Surrogate-model predictions

Pm-3m ScAl3(100) on I4/mmm In(001); ML-estimated r2SCAN+rVV10; work of separation: 1.64 J/m²
Nb3Sn(100) [Pm-3n]/Sr2Nb5O9(001) [P4/mmm] stack; ML-estimated r2SCAN+rVV10; work of separation: 1.9 J/m²
MgBr2(0001) [P-3m1]/Ca2SnO4(010) [Pbam] stack; ML-estimated r2SCAN+rVV10; work of separation: 0.32 J/m²
SrGa4(103) [I4/mmm]/CdS(10-10) [P6_3mc] stack; ML-estimated r2SCAN+rVV10 (remark: this method failed a lab check: work of separation); work of separation: 0.88 J/m²
Ce(001) in contact with C54-type TiSi2(111); ML-estimated r2SCAN+rVV10 (remark: this method has passed no lab check, and failed one on pairs that react); work of separation: 2.66 J/m²
PdSb2(100) [Pa-3]/Pt5Se4(001) [P2_1/c] stack; ML-estimated r2SCAN+rVV10; work of separation: 0.96 J/m²
Ce(111) on SrSnO3(001) (orthorhombic perovskite structure); ML-estimated r2SCAN+rVV10 (remark: this method failed a lab check: a work of adhesion's change between two substrates); work of separation: 3.66 J/m²
RuAl(100) [Pm-3m]/Cu3Ge(100) [Pmmn] stack; ML-estimated r2SCAN+rVV10; work of separation: 3.96 J/m²
CoGe2(110) [Cmce]/FeB(001) [Pnma] stack; ML-estimated r2SCAN+rVV10; work of separation: 3.68 J/m²
CsAgO(110) [I4/m]/Ge2ON2(110) [Cmc2_1] stack; ML-estimated r2SCAN+rVV10; work of separation: 0.99 J/m²
NbRu(111) [P4/mmm]/Ni3Sn4(20-1) [C2/m] stack; ML-estimated r2SCAN+rVV10; work of separation: 3.59 J/m²
P4/mbm Nb3B2(110) on Pm-3m ScPt3(110); ML-estimated r2SCAN+rVV10; work of separation: 5.08 J/m²
Ti(0001) in contact with ε-TaN-type TaN(11−20); ML-estimated r2SCAN+rVV10 (remark: this method has passed no lab check, and failed one on pairs that react); work of separation: 4.7 J/m²
PdCoO2(0001) [R-3m]/SnO2(101) [P4_2/mnm] stack; ML-estimated r2SCAN+rVV10 (remark: this method failed a lab check: work of separation); work of separation: 3.2 J/m²
TiO(20-1) [C2/m]/CaS(100) [Fm-3m] stack; ML-estimated r2SCAN+rVV10 (remark: this method failed a lab check: work of separation); work of separation: 0.7 J/m²
LaRh(111) [Cmcm]/HoMg(100) [Pm-3m] stack; ML-estimated r2SCAN+rVV10; work of separation: 1.98 J/m²
Fm-3m Ag(100) on Im-3 CoSb3(110); ML-estimated r2SCAN+rVV10 (remark: this method failed a lab check: work of separation); work of separation: 1.58 J/m²
Fe(110) [Im-3m]/SrV2O6(100) [Pnma] stack; ML-estimated r2SCAN+rVV10 (remark: this method failed a lab check: work of separation); work of separation: 0.85 J/m²
Fddd Sc2Se3(001) on R3m RbIO3(11-20); ML-estimated r2SCAN+rVV10; work of separation: 0.69 J/m²
TiAl(101) in contact with NbSi2(11−21); ML-estimated r2SCAN+rVV10 (remark: this method has passed no lab check, and failed one on pairs that react); work of separation: 3.58 J/m²
Mg(0001) [P6_3/mmc]/VIr3(100) [Pm-3m] stack; ML-estimated r2SCAN+rVV10; work of separation: 3.81 J/m²
P6/mmm AlB2(10-11) on Pnma CaZrO3(001); ML-estimated r2SCAN+rVV10 (remark: this method failed a lab check: work of separation); work of separation: 1.38 J/m²
Zr3Si(100) [P4_2/n]/YMg(110) [Pm-3m] stack; ML-estimated r2SCAN+rVV10; work of separation: 2.49 J/m²
Pd2Ge(10-10) [P-62m]/HfO2(10-1) [P2_1/c] stack; ML-estimated r2SCAN+rVV10 (remark: this method failed a lab check: work of separation); work of separation: 1.38 J/m²
C2/m Pt3Si(11-1) on R-3c Zr3O(0001); ML-estimated r2SCAN+rVV10; work of separation: 5.21 J/m²
TaTe2(20-1) [C2/m]/NdCd(111) [Pm-3m] stack; ML-estimated r2SCAN+rVV10; work of separation: 1.49 J/m²
TmIn3(100) [Pm-3m]/Zr(10-10) [P6_3/mmc] stack; ML-estimated r2SCAN+rVV10; work of separation: 2.91 J/m²
V2AlC(0001) [P6_3/mmc]/BiI3(01-12) [R-3] stack; ML-estimated r2SCAN+rVV10 (remark: this method failed a lab check: work of separation); work of separation: 2.23 J/m²
Co2FeAl(110) [Fm-3m]/ScPt3(111) [Pm-3m] stack; ML-estimated r2SCAN+rVV10; work of separation: 3.9 J/m²
AuSn4(110) [Ccce]/TaN(100) [Fm-3m] stack; ML-estimated r2SCAN+rVV10; work of separation: 1.09 J/m²
Pm-3m LuMg(100) on Pbam Ti9Se2(100); ML-estimated r2SCAN+rVV10; work of separation: 2.87 J/m²
Pnma Sr2Sn(001) on P4/nmm LaCuOSe(100); ML-estimated r2SCAN+rVV10; work of separation: 1.27 J/m²